Estimates, from a fitted model

Columns: ML-estimated formation enthalpy [eV per atom]; ML-estimated elastic modulus E [gigapascals]
Bi0.9N0.1 is 0.09, 40.9
YSe3 is -1.37, 63
CoMoH2O5 is -1.52, 62
Ni2Sn (Pnma, no. 62) is -0.23, 136
TaH5 is 0.09, 77
Ba2Sr11S13 is -2.44, 80
Na3NdP2 is -0.89, 68
AgLa3O5 is -3.10, 108